Surrogate-model predictions

SmSF (001) on Ga2AsP (112) [zincblende (110)]
functional: ML-estimated r²SCAN+rVV10
interface separation energy: 0.52 J m-2

Cmc21 K2S3(110) on Immm LiC(101)
functional: ML-estimated r²SCAN+rVV10
interface separation energy: 0.3 J m-2

F-43m BP(110) on Fm-3m Li2Te(110)
functional: ML-estimated r²SCAN+rVV10
interface separation energy: 0.84 J m-2

YCu5 (10-10) on NiSi2 (111)
functional: ML-estimated r²SCAN+rVV10
interface separation energy: 2.72 J m-2

Fm-3m Al(111) on I41/amd TiO2(101)
functional: ML-estimated r²SCAN+rVV10
remark: this method failed a lab check: work of separation
interface separation energy: 0.95 J m-2

CuTe (001) on TiN (100)
functional: ML-estimated r²SCAN+rVV10
interface separation energy: 0.74 J m-2

Pb (111)/WO2 (111) stack
functional: ML-estimated r²SCAN+rVV10
remark: this method has passed no lab check, and failed one on pairs that react
work of interfacial separation per unit area: 0.76 J m-2

Fe (110)/BeAl2O4 (101) stack
functional: ML-estimated r²SCAN+rVV10
remark: this method failed a lab check: a work of adhesion's change between two substrates
work of interfacial separation per unit area: 1.5 J m-2

Ti (10-11) on TaSe3 (10-1)
functional: ML-estimated r²SCAN+rVV10
interface separation energy: 2.84 J m-2

InGa3N4 (010) [wurtzite (11-20)] on perovskite CaSnO3 (010)
functional: ML-estimated r²SCAN+rVV10
interface separation energy: 2.91 J m-2

RuAl (110)/TiO2-ended SrTiO3 (001) stack
functional: ML-estimated r²SCAN+rVV10
remark: this method failed a lab check: a work of adhesion's change between two substrates
work of interfacial separation per unit area: 1.69 J m-2

YB6 (111) on Ti3O (0001)
functional: ML-estimated r²SCAN+rVV10
interface separation energy: 4.04 J m-2

P-6m2 TaN(10-10) on I4/mmm NbPd3(101)
functional: ML-estimated r²SCAN+rVV10
interface separation energy: 3.35 J m-2

Ba (110)/quartz-structured SiO2 (0001) stack
functional: ML-estimated r²SCAN+rVV10
remark: this method failed a lab check: a work of adhesion's change between two substrates
work of interfacial separation per unit area: 0.4 J m-2

FePd (101) on PbS (100)
functional: ML-estimated r²SCAN+rVV10
remark: this method failed a lab check: work of separation
interface separation energy: 1.53 J m-2

Pt3Ge2 (100) on Cu2ZnGeSe4 (101)
functional: ML-estimated r²SCAN+rVV10
remark: this method failed a lab check: work of separation
interface separation energy: 1.76 J m-2

Nb5Se4 (110) on Tc (10-11)
functional: ML-estimated r²SCAN+rVV10
interface separation energy: 2.66 J m-2

cubic SrZrO3 (100) on AuI (001)
functional: ML-estimated r²SCAN+rVV10
interface separation energy: 0.42 J m-2

Ir (100) on InBi (001)
functional: ML-estimated r²SCAN+rVV10
interface separation energy: 2.98 J m-2

Bi(0001) on B-ended MgB2(0001) (aluminium diboride structure)
functional: ML-estimated r²SCAN+rVV10
remark: this method has passed no lab check, and failed one on pairs that react
work of interfacial separation per unit area: 1.38 J m-2

P63/mmc Ti(10-11) on I4/mmm Pt2Si(101)
functional: ML-estimated r²SCAN+rVV10
interface separation energy: 4.2 J m-2

LaMg (100) on Zn (0001)
functional: ML-estimated r²SCAN+rVV10
interface separation energy: 2.24 J m-2

Rb2PtC2 (11-20) on NaAlF4 (010)
functional: ML-estimated r²SCAN+rVV10
interface separation energy: 0.43 J m-2

Zn(0001) on LiNbO3(11−20) (lithium niobate structure)
functional: ML-estimated r²SCAN+rVV10
remark: this method failed a lab check: a work of adhesion's change between two substrates
work of interfacial separation per unit area: 0.51 J m-2